Estimates only: a machine-learned model predicted what each named method would give, and no value below is a calculation or measurement. Some random noise has been added.

As for an interstitial H atom trapped at an empty Zn lattice site in ZnS (F-43m), the pairing energy (isolated neutral defects minus neutral pair, positive if bound) with ML-estimated HSE06 comes out at 4.4 eV.
When monoclinic HfO2 with F at a site normally held by O sitting right next to an interstitial C atom is treated with ML-estimated HSE06, the pair binding energy (energy of the isolated neutral defects minus that of the neutral pair) is 2.27 eV.
The neutral-pair binding energy (positive when the pair is more stable than its separate neutral parts) obtained with ML-estimated HSE06 for Sb occupying one O site and one Au atom in an interstitial position side by side in TiO2 (P42/mnm) is about 0.2 eV.
We consider one Fe atom in an interstitial position captured by the V_N defect in β-Si3N4, for which the ML-estimated HSE06 binding energy (cost of moving the two defects far apart, all species neutral) is about 3.8 eV.
Turning to bixbyite Y2O3 containing an extra Al atom between lattice sites and Nb at an interstitial site as nearest neighbours, the ML-estimated HSE06 binding energy (energy released when two neutral defects form a neutral pair) amounts to 0.5 eV.
The pair stabilization energy (energy saved by combining two neutral defects into a neutral complex) obtained with ML-estimated HSE06 for the nearest-neighbour pair of interstitial Al and the Mo interstitial in bulk 2H-WSe2 is 1.1 eV.
For Co at a site normally held by Ti in the first coordination shell of H occupying one O site in rutile TiO2, we find the ML-estimated HSE06 complex binding energy (sum of the two neutral formation energies minus that of the neutral pair) to be 1.4 eV.
For a pair of adjacent defects in zinc-blende ZnSe comprising La at a site normally held by Zn and the As-on-Se substitution (remark: all defects neutral), ML-estimated HSE06 gives the binding energy as 2.42 eV.
The ML-estimated HSE06 functional places the pair stabilization energy (energy saved by combining two neutral defects into a neutral complex) for the nearest-neighbour pair of the Hf_i defect and a single S atom replacing As in AlAs (F-43m) at -0.24 eV.
Turning to H on the Se sublattice immediately neighbouring a single F atom replacing Se in WSe2 (P63/mmc) (remark: all defects neutral), the ML-estimated HSE06 binding energy amounts to 1.2 eV.
Property: binding energy (neutral pair relative to its separate neutral parts, positive if bound); system: the Mo adatom and an extra Li atom on the monolayer on neighbouring sites in monolayer MoSe2; ML-estimated HSE06 value: about 1.0 eV.
Q: What is the ML-estimated HSE06 pair binding energy for the first-neighbour pair formed by the Ta-on-Si substitution and the Mn interstitial in 4H-SiC (remark: all defects neutral)? A: 1.0 eV.
The ML-estimated HSE06 result for the defect-pair binding energy of an interstitial Cu atom as a nearest neighbour of the Sb-on-O substitution in hafnon, HfSiO4 (remark: all defects neutral) is 3.91 eV.
